Estimates, from a fitted model

For each compound: ML-estimated Debye characteristic temperature [K]; ML-estimated isotropic shear modulus [gigapascals]; ML-estimated formation enthalpy [eV/atom]
Ca2CuGe2 | 350 41 -0.56
Fe0.79Mn0.21 | 430 80 0.01
Au0.54Pt0.46Te2 | 190 26 -0.17
Ho0.4Sc0.6 | 240 28 -0.10
cobalt(III) bromide (CoBr3) | 150 9 -0.59
Cd3SbP2 | 220 26 -0.13
ErGe2Ru2 | 290 58 -0.66
EuZnCd0.3Pb0.7 (Pnma) | 190 26 -0.49
Pd0.3Pt0.7 (Fm-3m) | 250 63 -0.01
Ti2H5Pt3 | 290 50 -0.40
Ce3Dy2Ga4 | 220 30 -0.64
NbNi2B2 | 560 130 -0.53
ScNiTe2 | 230 28 -0.93
BaCu1.84Mn0.16 | 160 14 -0.03
NbGaNi0.56Co1.44 | 330 69 -0.36
SiW3 | 440 160 -0.13
RbHfCuTe3 | 150 16 -0.89
BaBPt | 200 28 -0.57
PrSrNiO4 | 400 63 -2.67
SnP0.7As0.3Se3 | 170 13 -0.28
Er2Zn2S | 300 47 -1.09
NaSn15 (Imma) | 180 16 -0.08
LuSbCu4 | 270 44 -0.33
barium pyrosulfate (BaS2O7) (P-1) | 260 13 -2.07
Y5FeSi5 | 420 65 -0.85
AlFe2C | 550 100 -0.17
Tm5Bi2In | 190 36 -0.72
Cs2Li0.94Na0.06YCl6 (Fm-3m) | 200 12 -2.50
Cr2Ni3.26Ag0.74 | 390 73 0.04
Au1.9Ge0.1Pb0.951 (Pbcn) | 130 19 -0.03
BaCo9Sn4 (I4/mcm) | 280 46 -0.11
WSi1.957Ge0.103 | 620 190 -0.30